Machine-learning estimates, not calculations

## 4H-SiC (P63mc), Co on Si's site next to P on C's site
estimated HSE06 results
remark: shallow levels aren't counted
(0/1−) thermodynamic transition level above the valence band edge: 1.58 eV

## MgO, substitutional Ga impurity at the Mg site next to a substitutional Te impurity at the O site (Ga$_{Mg}$–Te$_{O}$)
ML-HSE06 results
remark: shallow levels aren't counted
(5+/3+) thermodynamic transition level above the valence band edge: 0.11 eV

## HfZrO4 (Pc), Zn on Zr's site next to a vacancy of Hf, an ordered alloy
ML-estimated HSE06 results
remark: shallow levels aren't counted
(1−/2−) thermodynamic transition level above the valence band edge: 1.5 eV

## θ-Al2O3 (C2/m), B on Al's site next to Fe on Al's site
ML-HSE06 results
remark: shallow levels aren't counted
(2+/1+) thermodynamic transition level above the valence band edge: 0.25 eV

## AlN, substitutional Br impurity at the N site next to a substitutional Si impurity at the N site (Br$_{N}$–Si$_{N}$)
estimated HSE06 results
remark: shallow levels aren't counted
(3+/2+) thermodynamic transition level above the valence band edge: 1.4 eV

## polar orthorhombic HfO$_{2}$ (Pca2$_{1}$), Fe interstitial next to the K interstitial (Fe$_{i}$–K$_{i}$)
ML-estimated HSE06 results
remark: shallow levels aren't counted
(4+/3+) thermodynamic transition level above the valence band edge: 1.64 eV

## quartz (SiO$_{2}$) (P3$_{2}$21), substitutional Mg impurity at the Si site next to the Fe interstitial (Mg$_{Si}$–Fe$_{i}$)
surrogate HSE06 results
remark: shallow levels aren't counted
(1+/0) thermodynamic transition level above the valence band edge: 2.46 eV

## monoclinic ZrO$_{2}$ (P2$_{1}$/c), substitutional B impurity at the Zr site next to a Zr vacancy (B$_{Zr}$–V$_{Zr}$)
ML-HSE06 results
remark: shallow levels aren't counted
(3−/5−) thermodynamic transition level above the valence band edge: 2.27 eV

## rutile GeO$_{2}$ (P4$_{2}$/mnm), substitutional Ca impurity at the Ge site next to a Ge vacancy (Ca$_{Ge}$–V$_{Ge}$)
ML-HSE06 results
remark: shallow levels aren't counted
(1−/2−) thermodynamic transition level above the valence band edge: 1.77 eV

## GaAs, substitutional Sn impurity at the Ga site next to the vanadium interstitial
estimated HSE06 results
remark: shallow levels aren't counted
(2+/1+) thermodynamic transition level above the valence band edge: 0.83 eV

## β-Si$_{3}$N$_{4}$, substitutional Al impurity at the Si site next to a substitutional Sn impurity at the Si site (Al$_{Si}$–Sn$_{Si}$)
ML-predicted HSE06 results
remark: shallow levels aren't counted
(0/1−) thermodynamic transition level above the valence band edge: 0.68 eV